Compound & Symmetry & Case & Method & Remark & Result \\
\hline
melt-quenched amorphous Si$_{24}$Ca$_{5.9}$Ga$_{4.4}$Mg$_{2.6}$O$_{63.1}$ & - & - & ML-r2SCAN with HSE06's shift & a learned potential made the glass; this method failed a lab check & predicted Tauc gap 5.91 eV \\
RhBi on ZnTe(110) & - & - & ML-DFT (r2SCAN) & - & interface energy 0.57 J/m² \\
Cu2ZnSnS4 & I-42m & - & ML-GW (G0W0@r2SCAN) & - & predicted band gap 0.61 eV \\
Ca14 Ge7 In6 O38 & P$\bar{1}$ & - & ML-DFT (r2SCAN) & - & mean lattice thermal conductivity with one isotope of each element at 300 K by the Boltzmann equation in r2SCAN 2.70 W/(m K) \\
a-La$_{0.7}$Ta$_{0.3}$O$_{1.8}$/single-layer WS$_{2}$ stack & - & - & ML-r2SCAN with hybrid band edges & a learned potential made the glass; this method failed a lab check & electron barrier 3.05 eV \\
Ga(010)/single-layer WSi$_{2}$N$_{4}$ & - & - & ML-r2SCAN+rVV10 with HSE06 band edges & this method failed a lab check & electron barrier 1.43 eV \\
Hf3 Zn1 & P2$_{1}$/m & - & ML-DFT (r2SCAN) & - & predicted band gap 0.00 eV \\
Ge1 Ni4 O8 Sn1 & Immm & (1 0 1) face & ML-r2SCAN+rVV10 & - & ionization potential 4.76 eV \\
Au3 Sn1 & Pm$\bar{3}$n & - & ML-DFT (r2SCAN) & - & resistivity at 300 K 29.2 μΩ cm \\
CdSe0.375Te0.625/GaAs0.0625Sb0.9375 on GaSb(001) & - & - & ML-HSE06 + SOC & this method failed a lab check & electron barrier from the first layer into the second 0.19 eV \\
ScPO$_{4}$(100)/Ta(110) interface & - & - & ML-r2SCAN+rVV10 with HSE06 band edges & - & electron barrier 1.90 eV \\
Al1 La1 Mg1 O4 & I4mm & - & ML-HSEsol & - & predicted band gap 4.44 eV \\
Ti3Ca on amorphous ZrO2 & - & - & ML-DFT (r2SCAN) & a learned potential made the glass & unrelaxed work of separation 3.72 J/m² \\
Ca1 F4 Pd1 & I4/mcm & (1 0 2) face & ML-r2SCAN+rVV10 & - & surface energy 0.85 J/m² \\
Ag2 Al2 S1 Te3 & P4$_{2}$/ncm & - & ML-r2SCAN and r2SCAN+rVV10 & - & electronic permittivity 7.06 \\
Mg1 O4 Sb2 & P4$_{2}$/mbc & N substituting for O & ML-r2SCAN with HSE06 band edges & further charges may be stable & transition level above valence band (0/-1) 1.27 eV \\
Al$_{0.4375}$Ga$_{0.5625}$As/In$_{0.875}$Ga$_{0.125}$P interface (substrate: InP(110)) & - & - & ML-HSE06 + SOC & this method failed a lab check & hole barrier from the first layer into the second 0.33 eV \\
BiOCl & P4/nmm & Te on Bi's site & ML-r2SCAN+rVV10 with HSE06 band edges & further charges may be stable & transition level above valence band (+1/0) 2.94 eV \\
CsNaGeF6 & Pbcm & (010) surface, from the bulk band edges & ML-DFT (r2SCAN) & - & ionization potential 8.51 eV \\
Co3BeSi4 & R-3m & - & ML-DFT-PBEsol & - & shear modulus 85 GPa \\
O8 Ti1 W2 & P2/m & (1 0 0) face, from the bulk band edges & ML-DFT (r2SCAN) & - & ionization potential 8.62 eV \\
Cmcm Ta3N5(110) on Immm Sr2PdO3(001) & - & - & ML-r2SCAN+rVV10 & this method failed a lab check & work of separation 1.31 J/m² \\
melt-quenched amorphous Si$_{27.1}$Zn$_{5.6}$Li$_{4.9}$O$_{62.3}$ & - & - & ML-r2SCAN+rVV10 & a learned potential made the glass & density 2.58 g/cm³ \\
BaZrTeO6 & P312 & - & ML-DFT (r2SCAN) & - & energy of formation -2.52 eV per atom \\
F-43m AlSb(110) on R-3 MgPdF6(21-3-2), fit 2 & - & - & ML-r2SCAN+rVV10 & this method failed a lab check & work of separation 3.79 J/m² \\
Ag1 In2 Na1 S4 & I$\bar{4}$2m & Na vacancy, growth conditions most conducive to defect formation & ML-r2SCAN with HSE06 band edges & further charges may be stable & formation energy with Fermi level in mid gap 0.78 eV \\
O4 Sb1 Ta1 & P2/c & - & ML-hybrid DFT (HSE06) & - & electronic permittivity 4.92 \\
Ba2 F6 Mg1 & I4/mmm & - & ML-r2SCAN+U and HSE06 & - & static permittivity 13.0 \\
magnesium sulfide (MgS) & P6$_{3}$mc & F substituting for S & ML-r2SCAN with HSE06 band edges & further charges may be stable & transition level above valence band (0/-1) 3.89 eV \\
monolayer α-In2Se3 (tetrahedral In down) on Hf(0001) & - & - & ML-r2SCAN+rVV10 & - & unrelaxed work of separation 5.55 J/m² \\
Li1 S16 Tl1 Zn14 & P3m1 & S vacancy & ML-hybrid DFT (HSE06) & further charges may be stable & transition level above valence band (0/-1) 2.01 eV \\
Gd2 Mg1 O6 Zr1 & P2$_{1}$/c & (1 0 $\bar{2}$) face, from the bulk band edges & ML-hybrid DFT (HSE06) & - & ionization potential 6.90 eV \\